Surrogate-model predictions

Formula & Symmetry & System & Functional & Result \\
\hline
α-Al2O3 & R-3c & Hf_Al-Nb_Al complex & ML-predicted HSE06 & complex binding energy, Hf_Al(-1) + Nb_Al(-2) → Hf_Al–Nb_Al(-3) 1.58 eV \\
4H-SiC & - & Sc_Si substitution beside a Mg_C substitution & ML-predicted HSE06 & energy lowering upon pairing, Mg_C(+2) + Sc_Si(-1) → Mg_C–Sc_Si(+1) 1.88 eV \\
rhombohedral LaAlO3 & - & Ta(i), q = +3 & estimated r2SCAN & long-range migration barrier 2.04 eV \\
diamond-cubic Ge & Fd-3m & In on Ge's site next to Zn on Ge's site & ML-predicted HSE06 & fixed-charge binding energy (q = -2) -0.27 eV \\